At the ML-r²SCAN+rVV10 with HSE06 band edges level, Zn vacancy in La2HgZnTe5 in Cmc21 (in the growth that favours it most) (remark: further charges may be stable) shows a formation energy ΔE_f with the Fermi level at the center of the bandgap of 0.66 eV.
At the ML-r²SCAN+rVV10 level, Co2Al2P in P-3m1 shows an enthalpy of formation of -0.48 eV per atom.
According to ML-DFT (r2SCAN), CoFeLi4Sr12S13 in Pm has a G-modulus of 30.9 GPa.
At the ML-r²SCAN+U level, CeUVO6 in P-31c shows an enthalpy of formation of -3.31 eV per atom.
At the ML-r²SCAN+rVV10 level, a two-layer V3Te4 slab (remark: this method failed a lab check) shows a separation energy per unit area of 0.350 J/m2.
At the ML-r²SCAN+rVV10 level, B18H13O5 in P-1 shows an enthalpy of formation of -0.53 eV per atom.
According to ML-DFT (r2SCAN), Y2GeMoO8 in P4/mmm has an electron effective mass m* of 1.27 m_0.
According to ML-r²SCAN+rVV10 with HSE06 band edges, Fe(110) on Sr-ended SrHfO3(010) (orthorhombic perovskite structure) has a φ_Bn of 1.94 eV.
According to ML-HSEsol, Ac2H4Se in R-3m (remark: without LO-TO splitting) has a highest-frequency Γ mode without LO–TO splitting of 1206 cm⁻¹.
According to ML-r²SCAN+rVV10 with HSE06 band edges, cubic TiIr3 (100)/cubic rubidium germanium iodide (110) (remark: this method failed a lab check) has a φ_Bn of 0.84 eV.
According to ML-DFT (r2SCAN), WMoCr8Ta4 in P31m has a G-modulus of 104 GPa.
According to ML-DFT (r2SCAN), amorphous TiO2-Al2O3-SiO2 (36.9 mol% SiO2 and 19 mol% Al2O3, balance TiO2) (remark: a learned potential made the glass) has a formation energy per atom of -3.02 eV per atom.
At the ML-r²SCAN+rVV10 with HSE06 band edges level, sodium (110) on top of magnesium fluoride (101) (rutile structure) shows a φ_Bn of 1.58 eV.
According to ML-DFT (r2SCAN), amorphous La2O3-doped SiO2 (23.5 mol% La2O3) (remark: a learned potential made the glass) has a formation energy per atom of -3.25 eV per atom.
According to ML-r²SCAN+rVV10, Zr3O7 in P21/c has an electron effective mass m* of 2.14 m_0.
At the ML-HSEsol level, TaNbO5 in P-1 shows an estimated bandgap of 4.09 eV.
According to ML-r²SCAN+rVV10, the (Zn_Te + Te_Zn) defect complex in Te2ZnS3 in Cc (charge: 0) has a defect formation energy E_form of a closely spaced antisite pair of 1.27 eV.
According to ML-r²SCAN+rVV10, amorphous Ge37Se36Sb18Si9 (remark: a learned potential made the glass) has a formation energy per atom of -0.07 eV per atom.
At the ML-DFT (r2SCAN) level, Ru3TaY2 in Cmmm shows a bulk elastic modulus of 159 GPa.
According to ML-hybrid DFT (HSE06), LaSr2N2Cl in P-3m1 has an estimated bandgap of 2.17 eV.
According to ML-r²SCAN+rVV10, amorphous Zn48Zr33Y11Si8 oxide (remark: a learned potential made the glass) has a formation energy per atom of -2.80 eV per atom.
At the ML-hybrid DFT (HSE06) level, C16H16Nb4O6S2 in P-1 shows an estimated bandgap of 2.80 eV.
At the ML-r²SCAN+rVV10 with HSE06 band edges level, indium (101) on top of sodium oxide (110) (antifluorite structure) shows a φ_Bn of 0.44 eV.
According to ML-DFT (r2SCAN), Na2MgSiS4 in I-4 has a hole effective mass m_h* of 2.11 m_0.
At the ML-r²SCAN+rVV10 with HSE06 band edges level, the N_Se defect in ordered MoSe0.5S1.5 in P3m1 (remark: further charges may be stable) shows a charge-state transition level (0/-1) referenced to the VBM of 0.25 eV.
According to ML-DFT (r2SCAN), the (100) surface of Co4Ge3Se5 in Pc has an O adsorption energy (r2SCAN) of 0.96 eV.
At the ML-HSE06 + spin-orbit coupling level, the junction between GaP1−xSbx (x = 0.0625) and aluminum arsenide, (001) orientation, at the in-plane lattice constant of In0.625Al0.375As (remark: this method failed a lab check) shows a conduction band offset ΔE_c (positive if lower in GaP0.9375Sb0.0625) of 0.28 eV.
According to ML-r²SCAN+rVV10, a hexagonal tantalum diboride (10-11)/tetragonal lanthanum copper oxyselenide (100) junction, fit 2 (remark: this method failed a lab check) has a work of separation per unit area of 1.13 J/m2.
According to ML-HSE06 + spin-orbit coupling, the junction between AlxGa1−xAs (x = 0.4375) and GaAs1−xPx (x = 0.5625), (001) orientation, at the in-plane lattice constant of Al0.6875Ga0.3125P (remark: this method failed a lab check) has a valence band offset ΔE_v (positive if lower in GaAs0.4375P0.5625) of 0.11 eV.
At the ML-r²SCAN+rVV10 level, the (100) facet of Ag2GeO2S in Cmc21 (from the bulk band edges) shows a VBM depth below vacuum of 5.76 eV.
According to ML-hybrid DFT (HSE06), NdSc3O6 in R-3 (remark: 4f levels left out) has an estimated bandgap of 5.91 eV.
At the ML-DFT (PBEsol) level, the (11-20) surface of LaWN3 in R3c shows a VBM depth below vacuum of 5.33 eV.